Predictions of a model fitted to DFT for real and hypothetical materials (not first-principles results).

We ran ML-r2SCAN+rVV10 on amorphous Hf0.73Zr0.27O0.8N0.8 (remark: a learned potential made the glass) and found that its density (d) is 8.88 g/cm³.
We ran ML-r²SCAN on TlNiNpSn3 in P21/m and found that its estimated band gap is 0.00 eV.
When a (001)-oriented KCdBi surface in Pnma is calculated with ML-r2SCAN+rVV10, the E_surf is 0.40 J m⁻².
When SrNiRhP2 in I-4m2 is calculated with ML-r²SCAN, the estimated band gap is 0.00 eV.
We ran ML-r²SCAN on amorphous (SiO2)0.7(CaO)0.3 (remark: a learned potential made the glass) and found that its formation energy is -3.05 eV per atom.
We ran ML-r²SCAN on amorphous Si0.85Y0.15O1.023N0.601 (remark: a learned potential made the glass) and found that its estimated band gap (tail states included) is 3.55 eV.
We ran ML-r²SCAN on Ti6TaIn in R-3m and found that its ω_p is 2.21 eV.
When AlSb(100) [F-43m]/Y2SiO5(10-1) [C2/c] is calculated with ML-r2SCAN+rVV10 with HSE06 band edges, the valence-band offset (AlSb minus Y2SiO5) is 4.34 eV.
When amorphous (SnO2)0.51(TeO2)0.354(ZnO)0.094(Al2O3)0.042 is calculated with ML-r2SCAN+rVV10 (remark: a learned potential made the glass), the density (d) is 5.85 g/cm³.
We ran ML-r²SCAN on LaZnPO in P4/nmm and found that its isotropic average of the lattice thermal conductivity tensor at room temperature without isotopic disorder (phonon Boltzmann equation, r2SCAN meta-GGA) is 8.3 W/m-K.
When BaPtZn2Ca in Imm2 is calculated with ML-r²SCAN, the E_form is -0.55 eV per atom.
We ran ML-r²SCAN on a (21-30)-oriented Al5Ru surface in P-62m and found that its work function is 4.20 eV.
When a (10-1)-oriented CdS2I2 surface in P-1 is calculated with ML-r2SCAN+D4, the E_surf is 0.17 J m⁻².
When C11H7Br3N2O in P-1 is calculated with ML-r2SCAN+rVV10, the hole mass is 5.7 m_e.
When the CaCN2(01-12) [R-3m]/La2Si2O7(011) [P2_1/c] interface is calculated with ML-r2SCAN+rVV10 (remark: this method failed a lab check), the work of separation W_sep is 1.01 J m⁻².
We ran ML-r²SCAN on Pt with Tl in solid solution (900 K) and found that its free energy of solute segregation to grain boundaries is -0.41 eV.
When SrMn3O4 in P3_121 is calculated with ML-HSE, the estimated band gap is 2.25 eV.
When CaMg5As2O2N6 in Pm is calculated with ML-r²SCAN (remark: without LO-TO splitting), the top zone-centre optical mode is 838 cm-1.
When the crystalline W3AlN4–a-SiO2 interface is calculated with ML-r²SCAN (remark: a learned potential made the glass), the work of separation W_sep without relaxation is 1.06 J m⁻².
When N at the O position (N_{O}) in AlSiO3 in P-31m is calculated with ML-HSE (remark: further charges may be stable), the (-/0) thermodynamic transition level above the valence band edge is 2.24 eV.
We ran ML-GGA-PBEsol on NiPt3Li4 in Pm and found that its compression modulus is 108 GPa.
We ran ML-r2SCAN+rVV10 on MnGa4Ni2Bi2S12 in Cc and found that its average linear thermal expansion coefficient at room temperature is 8.8 ppm/K.
When the (110) surface of In2GeTe in I-42d is calculated with an ML model of the study of adsorption in HSE06+D4 (starting from r2SCAN+rVV10's structures), the CO adsorption energy (HSE06+D4) is -0.35 eV.
When a neutral Br vacancy defect (Vac_{Br}) in BeZnAsBr in Pmma (bromine chemical potential at its upper limit) is calculated with ML-r²SCAN, the defect formation enthalpy ΔH_f is 3.64 eV.